Mn3FeSe6 in P-3m1, (0001) surface
functional: ML-r²SCAN+D4
surface energy σ: 0.27 J/m^2

La3Ta12SbO36 in Cm, (010) surface
functional: ML-DFT (r2SCAN)
VBM depth below vacuum: 6.62 eV